Properties predicted by machine learning for materials that may not exist (not simulated directly):

MgNiAs2O6 (P1, no. 1) was studied in ML-r²SCAN+U, where its enthalpy of formation equals -1.70 eV/atom.
YZrCo3H2Pd3 (Pm-3m, no. 221) was studied in ML-DFT-r2SCAN, where its estimated E_gap equals 0.00 eV.
Within ML-DFT-r2SCAN, the In–Ru exchange defect in La3In2AgRu6 (P4/nmm, no. 129) (charge: 0) is found to have an energy cost of swapping two nearby atoms of 0.52 eV.
the germanium(110)/hafnium trialuminide interface was studied in ML-r²SCAN with HSE06 band edges (remark: this method failed a lab check), where its n-type barrier height equals 0.47 eV.
Within ML-DFT-r2SCAN, Ru and Mn on each other's sites in MnRu (P4/mmm) (charge: 0) is found to have an energy cost of swapping two nearby atoms of 0.41 eV.
Within ML-r²SCAN+rVV10, a-Ge–S (24 at.% Ge and 76 at.% S) (remark: a learned potential made the glass) is found to have an energy of formation from the elements of -0.18 eV/atom.
A neutral chlorine monovacancy in CsKCoCl4 (P2_1/m, no. 11) (Cl-rich limit) was studied in ML-r²SCAN+U+rVV10, where its formation energy E_f equals 3.60 eV.
Within an ML model of a dielectric-dependent hybrid + SOC, the β-Al1.5In0.5O3/β-Al0.75Ga1.25O3 heterojunction on β-Al0.5Ga1.5O3(−201) (remark: this method failed a lab check) is found to have an Ec(β-Al0.75Ga1.25O3) - Ec(β-Al1.5In0.5O3) of -0.36 eV.